formula	symmetry	method	modulus of rigidity (G) [GPa]
Sc4MgAl3	P4/mmm	ML-r2SCAN	45
Ca₃NiSi₂	Pnma	ML-r2SCAN	25
C5H5NOS	Pna21	ML-r2SCAN+rVV10	6
AlB2-type ScZn₂	-	ML-r2SCAN	59
Bi₆Co₅K₅Ni₆S₁₁	Cmmm	ML-r2SCAN	24
C3H6Cl4N3O2P3	Cmc21	ML-r2SCAN+rVV10	6
Tl4Ta2S11	P-1	ML-r2SCAN+rVV10	8
AlInSrTe₄	I222	ML-r2SCAN+rVV10	16
Bi₂Ni	P31m	ML-r2SCAN	15
C₂Ca₂Re	Pnma	ML-PBEsol	41
Mg₁₅O₃₂Sr₈Zr	R-3m	ML-PBEsol	50
hexagonal yttrium indate	P6₃cm	ML-r2SCAN+rVV10	67
Ag₂Pd₂Pt₂Rh₅Sc₆	Cmmm	ML-r2SCAN	61
As₃Pt₄Te₅	R3	ML-r2SCAN	52
AlC₃Dy₃	Pnma	ML-r2SCAN	61
Zn16Ti7MoO32	C2/m	ML-r2SCAN	55